Cu23SnO24 in P-1 by ML-hybrid DFT (HSE06) => predicted bandgap 2.16 eV
In0.5Ga0.5As0.0625Sb0.9375–In0.5625Ga0.4375P0.375Sb0.625 heterointerface on a (001) GaSb substrate by ML-HSE06 + SOC (remark: this method failed a lab check) => conduction band offset of In0.5625Ga0.4375P0.375Sb0.625 with respect to In0.5Ga0.5As0.0625Sb0.9375 -0.14 eV
antifluorite K2S(111) covered by monoclinic NbAs2(20-1) by ML-r2SCAN+rVV10 with HSE06 band edges (remark: this method failed a lab check) => barrier height Φ_Bn 2.60 eV
SiSn6Ge2S12 in Pnma by ML-r2SCAN+rVV10 (remark: without LO-TO splitting) => maximum zone-center phonon frequency (no LO-TO splitting) 503 cm⁻¹
NiSi2 on AlGaN2(0001) by ML-DFT (r2SCAN) => specific interfacial energy 1.16 J/m^2
bilayer LiInTi2Te6 by ML-r2SCAN+rVV10 (remark: this method failed a lab check) => work of separation W_sep 0.311 J/m^2
ScSiO2N (131) surface in C2/m by an ML model of the study of adsorption in HSE06 (starting from r2SCAN's structures) => OH adsorption energy (HSE06) 0.87 eV
monoclinic AlGa3N4(010) [wurtzite (11-20)] covered by tetragonal Hf3Ge2(110) by ML-r2SCAN+rVV10 with HSE06 band edges (remark: this method failed a lab check) => barrier height Φ_Bn 1.26 eV
amorphous 33.8Bi2O3–52.9SiO2–13.2La2O3 (mol%) by ML-r2SCAN+rVV10 (remark: a learned potential made the glass) => ΔE_f -2.45 eV atom⁻¹
brownmillerite Sr2MnAlO5, Al–Mn antisite pair, charge: 0 by ML-r2SCAN+U => swap energy ΔE_swap for two nearby atoms 1.09 eV
Y2Ni5B2 in R-3m by ML-DFT (r2SCAN) => plasma energy 2.77 eV
Cs4TeSe in P4/mmm by ML-r2SCAN+rVV10, quasi-harmonic to first order => direction-averaged linear expansion coefficient α_L(300 K) computed with the r2SCAN functional 24.7 10⁻⁶/K
FrHSeSO7 in Imm2 by ML-r2SCAN and HSE06 => clamped-ion dielectric permittivity ε(∞) 2.47
amorphous 29.6La2O3–51.9TiO2–18.5Nb2O5 (mol%) by ML-r2SCAN with HSE06's shift (remark: a learned potential made the glass; this method failed a lab check) => predicted E_Tauc 4.45 eV
Fm-3m Ag(111) on R-3m Bi2Se3(0001) by ML-r2SCAN+rVV10 (remark: this method failed a lab check) => W_sep 0.72 J/m^2
La2O2Se in P-3m1, neutral Se monovacancy (V_Se), selenium-rich environment by ML-DFT (r2SCAN) => defect formation enthalpy ΔH_f 4.98 eV
AsS in Pbcn, F substituting for S (F_S) by ML-r2SCAN+rVV10 with HSE06 band edges (remark: further charges may be stable) => ε(+/0) − E_v 0.77 eV
Y7Al3Cu9 in I4mm by ML-DFT (r2SCAN) => ρ(300 K) 66 μΩ-cm
two-layer YCI by ML-r2SCAN+rVV10 (remark: this method failed a lab check) => work of separation W_sep 0.238 J/m^2
FeW5 in Cmmm, (331) surface by ML-DFT (r2SCAN) => specific surface energy 3.53 J/m^2
SrCd2P6O18 (11-23) surface in R-3m by ML-r2SCAN+rVV10 => ionization potential (IP) 7.46 eV
Tm3Sc3Cr3S8 in P3m1 by ML-DFT (r2SCAN) (remark: 4f levels left out) => predicted bandgap 0.00 eV
Tc3Sr–amorphous HfSiO4 interface by ML-DFT (r2SCAN) (remark: a learned potential made the glass) => unrelaxed work of separation 1.99 J/m^2
Bi2Se2O in R-3m, O–Se antisite pair, charge: 0 by ML-r2SCAN+rVV10 => swap energy ΔE_swap for two nearby atoms 2.03 eV